Learned estimates of DFT results (not simulated directly).

1. Ba3Mg2Sn7 (Cmmm): ML-r²SCAN lowest plasma frequency ω_p 1.78 eV
2. Sr2InTeSe5 (Cmc21): ML-r2SCAN+rVV10 lowest plasma frequency ω_p 0.04 eV
3. Ba6Mn2Ni3Sb12Rh9 (R-3m): ML-r²SCAN lowest plasma frequency ω_p 1.30 eV
4. Ca2PdAuAs2 (P-6m2): ML-r²SCAN lowest plasma frequency ω_p 0.59 eV